Machine-learning estimates, not calculations

At the estimated r²SCAN+rVV10 level, orthorhombic CaTi<sub>2</sub>O<sub>4</sub>(010) with a tetragonal Ta<sub>3</sub>B<sub>2</sub>(100) overlayer shows a W<sub>sep</sub> of 3.24 J/m2.